Properties predicted by machine learning for real and hypothetical materials (not simulated directly).

With ML-r2SCAN meta-GGA, we obtain for NiAs on GaP(110) an interface energy of 0.90 J/m². With ML-r2SCAN meta-GGA, we obtain for IrO<sub>2</sub>/Si(111) an interface energy of -5.68 J/m². With ML-r2SCAN meta-GGA, we obtain for PdGa<sub>5</sub>/CdTe(001) an interface energy of 0.37 J/m². With ML-r2SCAN meta-GGA, we obtain for CaGe<sub>2</sub>/InP(001) an interface energy of -0.29 J/m².